Estimates for ideal, clean interfaces

estimated r2SCAN+rVV10 predicts that monoclinic Y2Si2O7(110) covered by tetragonal TaAs(103) (remark: this method failed a lab check: work of separation) has an ideal work of separation (W_sep) of 1.05 J/m2. estimated r2SCAN+rVV10 gives tetragonal W2B(001) covered by cubic Rh(111) an ideal work of separation (W_sep) of 6.14 J/m2. estimated r2SCAN+rVV10 predicts that I4/mmm ZrH2(101) on Pm-3m TmIn3(100) has an ideal work of separation (W_sep) of 1.89 J/m2. estimated r2SCAN+rVV10 predicts that P63/mmc Ru(10-11) on Fm-3m Al(110) has an ideal work of separation (W_sep) of 4.9 J/m2. estimated r2SCAN+rVV10 gives cubic ZrRh3(111) covered by hexagonal La(0001) an ideal work of separation (W_sep) of 3.64 J/m2. estimated r2SCAN+rVV10 gives tetragonal Dy2O2Te(101) covered by orthorhombic BaZnOS(001) an ideal work of separation (W_sep) of 0.81 J/m2. estimated r2SCAN+rVV10 predicts that orthorhombic YScO3(100) covered by orthorhombic Bi2TeO6(010) has an ideal work of separation (W_sep) of 1.93 J/m2. estimated r2SCAN+rVV10 gives Pnma NiSi(111) on C2/m Ni3Sn4(001) an ideal work of separation (W_sep) of 2.77 J/m2. estimated r2SCAN+rVV10 gives P63/mmc Ta2AlC(0001) on F-43m GaAs(111)A (remark: this method failed a lab check: work of separation) an ideal work of separation (W_sep) of 2.93 J/m2. estimated r2SCAN+rVV10 gives cubic Ge(110) covered by rhombohedral InF3(01-12) an ideal work of separation (W_sep) of 1.16 J/m2. estimated r2SCAN+rVV10 predicts that Pm-3m AuZn(110) on Pm-3m HfIr3(100) has an ideal work of separation (W_sep) of 3.86 J/m2. estimated r2SCAN+rVV10 gives orthorhombic FeAs2(001) covered by orthorhombic KCuO2(110) an ideal work of separation (W_sep) of 1.05 J/m2. estimated r2SCAN+rVV10 predicts that Pm-3m RuAl(111) on Fddd TiGe2(010) has an ideal work of separation (W_sep) of 4.16 J/m2. estimated r2SCAN+rVV10 gives cubic LaSb(100) covered by tetragonal Ti4O5(001) an ideal work of separation (W_sep) of 1.43 J/m2. estimated r2SCAN+rVV10 gives monoclinic Zn2V2O7(021) covered by orthorhombic MoGe2(001) (remark: this method failed a lab check: work of separation) an ideal work of separation (W_sep) of 1.79 J/m2. estimated r2SCAN+rVV10 predicts that trigonal IrGe4(0001) covered by cubic LaRu2(111) has an ideal work of separation (W_sep) of 3.12 J/m2. estimated r2SCAN+rVV10 gives cubic YPt3(111) covered by trigonal Ti3O(0001) an ideal work of separation (W_sep) of 5.19 J/m2. estimated r2SCAN+rVV10 gives cubic BAs(111)A covered by trigonal Sm2O2S(0001) an ideal work of separation (W_sep) of 2.07 J/m2. estimated r2SCAN+rVV10 predicts that tetragonal NbTe4(100) covered by tetragonal TiAl(101) has an ideal work of separation (W_sep) of 1.31 J/m2. estimated r2SCAN+rVV10 gives tetragonal BaSrTi2O6(100) [perovskite (110)] covered by cubic Ge(110) an ideal work of separation (W_sep) of 1.23 J/m2. estimated r2SCAN+rVV10 predicts that orthorhombic AlInN2(100) [wurtzite (11-20)] covered by tetragonal FeNi(001) (remark: this method failed a lab check: work of separation) has an ideal work of separation (W_sep) of 3.04 J/m2. estimated r2SCAN+rVV10 predicts that cubic AgBr(100) covered by cubic RbI(100) has an ideal work of separation (W_sep) of 0.33 J/m2. estimated r2SCAN+rVV10 gives trigonal CaSb2O6(10-12) covered by orthorhombic MgTi2O5(110) an ideal work of separation (W_sep) of 1.38 J/m2. estimated r2SCAN+rVV10 predicts that cubic BAs(110) covered by tetragonal CuAl2(110) (remark: this method failed a lab check: work of separation) has an ideal work of separation (W_sep) of 1.53 J/m2.